- CrHf2F12 [P-1]: ML-r²SCAN+U+rVV10 predicted band gap 1.3 eV